Estimates only: a machine-learned model predicted what each named method would give, and no value below is a calculation or measurement. Some random noise has been added.

According to ML-estimated DFT-HSE06, the binding energy Eb (neutral pair from neutral constituents, positive = bound) for the Mo_i-Ca_Ti complex in rutile TiO2 equals 4.49 eV.
For the vanadium disilicide/germanium(110) heterointerface hosting one In atom in place of a host Ge atom (remark: an idealized interface), the ML-estimated DFT-r2SCAN dopant segregation energy is about -0.9 eV.
ML-estimated DFT-r2SCAN | the lutetium/SiGe(110) heterointerface hosting substitutional C (remark: an idealized interface) | interfacial segregation energy (energy at the preferred interface site, taking the semiconductor interior as zero) | -2.0 eV
Entry for Hf at an interstitial site next to Ru at an interstitial site (Hf_i–Ru_i) in cadmium telluride (CdTe): ML-estimated DFT-HSE06 association energy (positive = bound) for neutral defects = 2.24 eV.
In ML-estimated DFT-HSE06, the pair binding energy (energy of the isolated neutral defects minus that of the neutral pair) associated with a complex of an extra H atom on the monolayer and Mo occupying one W site at nearest-neighbour separation in 1L-WSe2 is about 1.51 eV.
The interstitial trapping energy (energy before capture minus energy after, neutral charge states throughout) obtained with ML-estimated DFT-HSE06 for the complex formed when the Zn_i defect joins a vacancy decorated with four Sn on adjacent substitutional sites in Si is about 1.98 eV.
The value we adopt for the ML-estimated DFT-r2SCAN segregation energy (best interface site versus semiconductor bulk, negative values favour pile-up) of C substituting for Si sitting between the vanadium digermanide (CrSi2 type) film and the silicon(100) surface (remark: an idealized interface) is -1.16 eV.
With the ML-estimated DFT-HSE06 functional, the pair binding energy (neutral defects, positive = bound) for Si incorporated on the O sublattice neighboring Ti in an interstitial position (Si<sub>O</sub>–Ti<sub>i</sub>) in α-quartz GeO<sub>2</sub> works out to 2.0 eV.
ML-estimated DFT-r2SCAN | one H atom in an interstitial position at the boundary between silicon(100) and a film of erbium (hcp) (remark: an idealized interface) | interface segregation energy (lowest-energy interface site minus semiconductor bulk site) | -2.3 eV
Q: What is the ML-estimated DFT-HSE06 binding energy (neutral defects, energy released on pairing) for a defect pair of Sc at the Mo position and P at the S position in 2H-molybdenum disulphide (P6_3/mmc)? A: 0.3 eV.
